Predictions of a model fitted to DFT for materials that may not exist

* orthorhombic scandium magnesium oxide (Sc2MgO4) (Pbam): ML-r²SCAN volume 10.7 Å³ per atom
* rhombohedral strontium zinc chromium oxide (SrZnCr2O8) (R-3), for T = 300 K: ML-r²SCAN frequency below which heat is carried (50%) 57.8 cm-1
* tetragonal Gd2O7Te2 (P41212): ML-r²SCAN hole mass (in the ab plane) 7.1 m_e
* PtNi2Si2 (I4/mmm): ML-r²SCAN bulk over shear modulus 3.01
* Sr6Ca3Sb2Se7S4 (P3): ML-r2SCAN+rVV10 and r2SCAN electron polaron binding 41 meV
* orthorhombic Ag2GeK2Se4 (Fddd): ML-r²SCAN highest phonon frequency 289 cm-1
* Rb4Co3F10 (C2/m): ML-r2SCAN+U vibrational free energy (600 K) -136 meV/atom
* monoclinic strontium calcium arsenide (Sr2CaAs2) (P2): ML-HSE06 predicted least direct gap 1.93 eV
* trigonal Al7CoFe8O48W8 (P312): ML-HSE06 lead of parallel spins over the best other order -57 meV per magnetic atom
* RbGaTe2 (I4/mcm): ML-r2SCAN+rVV10 vibrational free energy (50 K) 17.9 meV/atom
* SrBi3Cr3ZrO12 (Cm): ML-HSE06 electronic polarisability 37.0 Å³ per formula unit
* tetragonal tantalum rhodium germanide (Ta2RhGe) (P4/mmm): ML-r²SCAN reflectance (550 nm) 54.9 %
* orthorhombic copper hafnium titanium sulfide (CuHfTiS4) (Imma): ML-r²SCAN states at Fermi level with spin-orbit coupling 0.372 per eV per atom
* ZrRhZnIn (P-1): ML-r²SCAN Debye temperature 262 K
* orthorhombic HfNa2O5Si (P212121): ML-r²SCAN cohesive energy 6.02 eV/atom
* monoclinic copper nickel selenide (CuNiSe4) (P21/c): ML-r²SCAN lowest plasmon 20.6 eV